{"compound": "Ba2BiSbO6 (11-20)/cubic C (110)", "method": "ML-r2SCAN+rVV10 with HSE06 band edges", "valence offset (film less substrate) [eV]": 0.19}
{"compound": "LiZr2N3", "space_group": "#164", "method": "ML-DFT (r2SCAN)", "bulk modulus [GPa]": 144}
{"compound": "Y2Ag2TeSeS2", "space_group": "#2", "method": "ML-hybrid DFT (HSE06)", "predicted band gap [eV]": 1.78}
{"compound": "Si0.46875Ge0.4375Sn0.09375–Si1−xGex (x = 0.5) heterointerface, strained to Si0.59Ge0.41 (001)", "method": "ML-HSE06+SOC", "remark": "this method failed a lab check", "hole barrier from the first layer into the second [eV]": 0.27}